# Estimates from a network trained on simulations for possibly hypothetical materials

| Crystal | Method | Gibbs free energy of grain boundary segregation [eV] |
|---|---|---|
| Y solute in Co at 750 K | ML-DFT (r2SCAN) | -1.49 |
| Ti in Cu at 400 K | ML-DFT (r2SCAN) | -0.48 |
| K solute in Ti at 400 K | ML-DFT (r2SCAN) | -0.59 |
| Au solute in Ni at 450 K | ML-DFT (r2SCAN) | -0.62 |
| In solute in Al at 500 K | ML-DFT (r2SCAN) | -0.51 |
| Cl in Co at 650 K | ML-DFT (r2SCAN) | -1.24 |
| H solute in W at 650 K | ML-DFT (r2SCAN) | -1.41 |
| Cd solute in Al at 650 K | ML-DFT (r2SCAN) | -0.37 |
| Re solute in Pt at 700 K | ML-DFT (r2SCAN) | 0.00 |
| Co solute in Ru at 600 K | ML-DFT (r2SCAN) | -0.33 |
| Ga solute in Au at 550 K | ML-DFT (r2SCAN) | -0.29 |
| Ca solute in Mo at 400 K | ML-DFT (r2SCAN) | -1.53 |
| B in Ta at 900 K | ML-DFT (r2SCAN) | -2.53 |
| Tl solute in W at 600 K | ML-DFT (r2SCAN) | -1.89 |
| Sb solute in Mo at 750 K | ML-DFT (r2SCAN) | -1.10 |
| Mg in Ag at 800 K | ML-DFT (r2SCAN) | -0.13 |
| Ni in Ti at 600 K | ML-DFT (r2SCAN) | -0.63 |
| Ca in hcp Co at 500 K | ML-DFT (r2SCAN) | -1.39 |
| Sn solute in Co at 550 K | ML-DFT (r2SCAN) | -0.65 |
| Tc solute in Ta at 700 K | ML-DFT (r2SCAN) | -0.18 |
| K solute in Au at 550 K | ML-DFT (r2SCAN) | -0.98 |
| Tl solute in Ir at 600 K | ML-DFT (r2SCAN) | -1.14 |
| Re solute in Pt at 600 K | ML-DFT (r2SCAN) | -0.01 |
| Li solute in Ru at 600 K | ML-DFT (r2SCAN) | -0.51 |
| N in Ni at 800 K | ML-DFT (r2SCAN) | -0.81 |
| I in Al at 650 K | ML-DFT (r2SCAN) | -1.78 |
| Se solute in Al at 650 K | ML-DFT (r2SCAN) | -0.89 |
| N solute in Ni at 550 K | ML-DFT (r2SCAN) | -0.87 |
| Sn solute in Ta at 500 K | ML-DFT (r2SCAN) | -0.45 |
| In solute in Pt at 900 K | ML-DFT (r2SCAN) | -0.15 |
| I solute in Au at 400 K | ML-DFT (r2SCAN) | -0.77 |
| Y in Al at 750 K | ML-DFT (r2SCAN) | -0.91 |